Estimated by a model fitted to DFT

* alpha-quartz SiO2 (space group No. 154), Na_i-V_Si associate: ML-hybrid DFT (HSE06) E_bind (> 0 is attractive) for EF at the VBM 0.27 eV
* 4H-SiC, vacancy-mediated lanthanum diffusion on the silicon sublattice, triply positive: ML-hybrid DFT (HSE06) migration barrier 5.49 eV